Within ML-r2SCAN meta-GGA, the As–Cu antisite pair in hexagonal Ba2Cu3As3 [P-6m2] (charge: 0) is found to have a close anti-site pair energy of 1.68 eV.
Within ML-r2SCAN meta-GGA, the Ag–Ba antisite pair in hexagonal BaAg5 [P6/mmm] (charge: 0) is found to have a close anti-site pair energy of 2.31 eV.
Within ML-r2SCAN+rVV10, the Sc–Ge antisite pair in trigonal ScGe3N5 [P3m1] (charge: 0) is found to have a close anti-site pair energy of 1.17 eV.
Within ML-r2SCAN meta-GGA, the Sr–Si antisite pair in monoclinic Sr3Si8P14 [P21/c] (charge: 0) is found to have a close anti-site pair energy of 3.41 eV.
The Ag–Pt antisite pair in tetragonal MnPt12Ag3 [P4/mmm] (charge: 0) was studied in ML-r2SCAN meta-GGA, where its close anti-site pair energy equals -0.04 eV.
The Ge–Mn antisite pair in cubic Ir2MnGe [Fm-3m] (charge: 0) was studied in ML-r2SCAN meta-GGA, where its close anti-site pair energy equals 0.69 eV.
The Cu–Ge antisite pair in orthorhombic copper germanium sulfide [Imm2] (charge: 0) was studied in ML-r2SCAN+rVV10, where its close anti-site pair energy equals 1.51 eV.
The Co–Pd antisite pair in hexagonal Co7Pd16Pb6 [P6/mmm] (charge: 0) was studied in ML-r2SCAN meta-GGA, where its close anti-site pair energy equals 0.23 eV.
Within ML-r2SCAN meta-GGA, the Co–Y antisite pair in cubic Co2YGe [Fm-3m] (charge: 0) is found to have a close anti-site pair energy of 2.66 eV.
Within ML-r2SCAN meta-GGA, Sc and Hf on each other's sites in Hf4Sc3Ti2 [R3m] (charge: 0) is found to have a close anti-site pair energy of 0.00 eV.
Within ML-r2SCAN meta-GGA, Nb and Sb on each other's sites in Li4SbNb3O12 [R3] (charge: 0) is found to have a close anti-site pair energy of 0.03 eV.
The La–Cu antisite pair in tetragonal lanthanum cuprate [P4/ncc] (charge: 0) was studied in ML-r2SCAN meta-GGA, where its close anti-site pair energy equals 3.24 eV.
The Si–Ta antisite pair in rhombohedral Ta2Ti2NbSi3 [R3m] (charge: 0) was studied in ML-r2SCAN meta-GGA, where its close anti-site pair energy equals 2.76 eV.
The N–Si antisite pair in orthorhombic Sr3MnSi2IrC4N3 [Pbcn] (charge: 0) was studied in ML-r2SCAN meta-GGA, where its close anti-site pair energy equals 6.14 eV.
The Cd–N antisite pair in hexagonal NCd3 [P63/mmc] (charge: 0) was studied in ML-r2SCAN meta-GGA, where its close anti-site pair energy equals 2.71 eV.
The Al–Zn antisite pair in orthorhombic ZnFeAlO4 [Cmcm] (charge: 0) was studied in ML-r2SCAN meta-GGA, where its close anti-site pair energy equals 0.56 eV.
Within ML-r2SCAN meta-GGA, the B–Mg antisite pair in tetragonal Mg3Co2B3Pd8Au2 [P4/mmm] (charge: 0) is found to have a close anti-site pair energy of 2.47 eV.
Within ML-r2SCAN+U, the Cd–Ge antisite pair in orthorhombic cadmium metagermanate [Pnma] (charge: 0) is found to have a close anti-site pair energy of 3.16 eV.
Within ML-r2SCAN meta-GGA, the Pt–Fe antisite pair in tetragonal FePt6Ag [P4/mmm] (charge: 0) is found to have a close anti-site pair energy of 0.18 eV.
Within ML-r2SCAN meta-GGA, the Ta–Zn antisite pair in trigonal Ta2O3Zn [P31c] (charge: 0) is found to have a close anti-site pair energy of 3.36 eV.
The Mg–Rh antisite pair in cubic Mg2RhSb [F-43m] (charge: 0) was studied in ML-r2SCAN meta-GGA, where its close anti-site pair energy equals 1.26 eV.
Within ML-r2SCAN+rVV10, Ga and In on each other's sites in InGa2As3 [Cc] (charge: 0) is found to have a close anti-site pair energy of -0.04 eV.
Within ML-r2SCAN meta-GGA, the Hg–Mg antisite pair in rhombohedral ordered Mg0.5Hg0.5Se [R3m] (charge: 0) is found to have a close anti-site pair energy of -0.04 eV.
Within ML-r2SCAN meta-GGA, Hf and Ir on each other's sites in IrHf [R-3m] (charge: 0) is found to have a close anti-site pair energy of 3.05 eV.